These calculated values have been blurred a little, so none is exact

## monoclinic HfO2 in P21/c, Sn on Hf's site next to interstitial N
approximate HSE06 results
(+3/+2) level measured from the valence band maximum: 1.12 eV